Estimates only: a machine-learned model predicted what each named method would give, and no value below is a calculation or measurement. Some random noise has been added.

Applied to germanium-site indium complexed with a tungsten interstitial (In_Ge–W_i) in zinc blende Si0.5Ge0.5 (ordered alloy), ML-estimated hybrid DFT (HSE06) gives the E_b for neutral pair from neutral constituents (positive = bound) as about 1.7 eV.
For a system consisting of a chromium–chromium defect pair (Cr_Ge–Cr_Ge) in germanium, the ML-estimated hybrid DFT (HSE06) complex binding energy (positive if bound) for neutral pair from neutral constituents is 1.78 eV.
System: a strontium-on-silicon substitution next to a vanadium-on-silicon substitution in zinc blende Si$_{0.5}$Ge$_{0.5}$ (No. 216, chemically ordered alloy); functional: ML-estimated hybrid DFT (HSE06); E$_{bind}$ for neutral defects (energy cost of separating the pair): 1.8 eV.
Within the ML-estimated hybrid DFT (HSE06) approximation, the pairing energy for neutral defects (positive if bound) for the (H(i)–Mn(Si)) defect complex in zincblende Si0.5Ge0.5 (F-43m, ordered alloy phase) takes the value 2.6 eV.
ML-estimated hybrid DFT (HSE06) predicts the interstitial-to-cluster binding energy for α-germanium containing the Pd_i defect attached to a vacant site bordered by one Ga in substitutional positions (remark: all defects neutral) to be 3.20 eV.
Applied to a single Ta interstitial bound to a vacancy decorated with one Mg on adjacent substitutional sites in diamond-cubic germanium, ML-estimated hybrid DFT (HSE06) gives the neutral-interstitial binding energy as 2.7 eV.
Checked the ML-estimated hybrid DFT (HSE06) E_bind (neutral pair from neutral constituents, energy cost of separating the pair) for a Ta–Mn defect pair (Ta_Ge–Mn_Si) in zinc-blende SiGe (alloy in an ordered configuration) and got 2.41 eV.
The total binding energy (fully separated minus clustered, neutral charge states throughout) obtained with ML-estimated hybrid DFT (HSE06) for the vacancy-centred SeB3V cluster in diamond cubic Si (Fd3̄m) is 4.9 eV.
The predicted total binding energy (neutral cluster relative to all its separate neutral parts, positive if bound) for a vacancy decorated with one Sb and one Se on adjacent substitutional sites in Si, using ML-estimated hybrid DFT (HSE06), is 4.63 eV.
The ML-estimated hybrid DFT (HSE06) result for the trap binding energy (last interstitial only, all species neutral, positive if trapped) of the complex formed when the O interstitial joins a vacancy decorated with four B on adjacent substitutional sites in α-Ge is 2.8 eV.
Density functional theory with ML-estimated hybrid DFT (HSE06) puts the binding energy (positive if they attract) (between neutral defects) for the Be_Si–O_Si pair in silicon at 1.8 eV.
For the B-Br pair (B(Ge)–Br(Ge)) in diamond-cubic germanium, ML-estimated hybrid DFT (HSE06) gives the pairing energy for neutral defects (positive if bound) as 0.8 eV.
Property: E_bind (positive if bound) for neutral pair from neutral constituents; system: As on Ge's site next to interstitial Ag in diamond-cubic Ge (Fd-3m); ML-estimated hybrid DFT (HSE06) value: 0.2 eV.
Method: ML-estimated hybrid DFT (HSE06); property: interstitial trapping energy; structure: diamond cubic Si (Fd-3m) containing an extra Ni atom between lattice sites attached to a vacant site bordered by four N in substitutional positions (remark: all defects neutral); value: 1.2 eV.
